At the ML-r2SCAN+rVV10 level, P-3m1 MgI2(0001) on Fm-3m PbSe(110) (remark: this method failed a lab check) shows a W_sep of 0.22 J/m^2.

According to ML-r2SCAN meta-GGA, a (001)-oriented Ca7Nb8Al2Ni9 surface (P-1) has a work function Φ of 2.84 eV.

According to an ML model of a dielectric-dependent hybrid + SOC, a LaAl0.25Y0.75O3/La0.5Bi0.5InO3 heterostructure on a (001) Ba0.5Ca0.5ZrO3 substrate (remark: this method failed a lab check) has a CBM of La0.5Bi0.5InO3 relative to LaAl0.25Y0.75O3 of -1.93 eV.

At the ML-r2SCAN+rVV10 level, a (11-20)-oriented PbGeS2 surface (R3m) shows a surface energy γ of 0.42 J/m^2.

At the ML-r2SCAN+U level, Mn2Fe2TeCl2O6 (R3m) shows a formation energy from the elements of -1.57 eV atom⁻¹.

At the ML-r2SCAN+rVV10 with HSE06 band edges level, tetragonal BaTe3(001)/tetragonal SrMoO4(001) shows a VBM of BaTe3 relative to SrMoO4 of 2.29 eV.

According to ML-r2SCAN+rVV10 with HSE06 band edges, 1L WSe2/HfTe2 (remark: this method failed a lab check) has a Schottky barrier to the conduction band of 1.35 eV.

According to ML-r2SCAN+rVV10, 1L HfS2/Ta(111) has an ideal work of separation (unrelaxed) of 2.43 J/m^2.